Machine-learning estimates, not calculations

crystal & functional & remark & work per unit area to separate the interface into two free surfaces [J m-2] \\
\hline
orthorhombic Ti3B4 (001)/orthorhombic CsPbBr3 (010) interface & estimated r²SCAN+rVV10 & this method failed a lab check: work of separation & 1.31 \\
orthorhombic Cs2P3 (100)/orthorhombic Sr2Si (100) interface & estimated r²SCAN+rVV10 & - & 0.39 \\
pyrite-type PdAs2 (111)/tetragonal KInTe2 (100) interface & estimated r²SCAN+rVV10 & this method failed a lab check: work of separation & 0.89 \\
Pm-3m BaMoO3(100) on Pna21 BiInO3(110) & estimated r²SCAN+rVV10 & this method failed a lab check: work of separation & 1.54 \\
cubic YSb (100)/orthorhombic Y4C5 (010) interface & estimated r²SCAN+rVV10 & - & 1.52 \\
fcc Ni (100)/cubic CoGa (110) interface & estimated r²SCAN+rVV10 & - & 4.01 \\
hexagonal Hf2S (0001)/hexagonal Ta5N6 (0001) interface & estimated r²SCAN+rVV10 & - & 2.7 \\
orthorhombic KO (110)/rhombohedral YOF (01-12) interface & estimated r²SCAN+rVV10 & - & 0.65 \\
orthorhombic Co2Si (100)/tetragonal Ti5Se4 (110) interface & estimated r²SCAN+rVV10 & - & 2.95 \\
Imm2 Cu2SnTe3(101) on Fm-3m Pd(111) & estimated r²SCAN+rVV10 & - & 2.26 \\
Im-3m W(100) on P4/nmm SrHBr(001) & estimated r²SCAN+rVV10 & this method failed a lab check: work of separation & 0.66 \\
monoclinic AlGa3N4 (010) [wurtzite (11-20)]/M'-GdTaO4 (001) interface & estimated r²SCAN+rVV10 & - & 2.51 \\